amorphous Ge0.32Te0.11Se0.57; ML-r2SCAN with HSE06's shift (remark: a learned potential made the glass; this method failed a lab check); predicted E_Tauc: 1.29 eV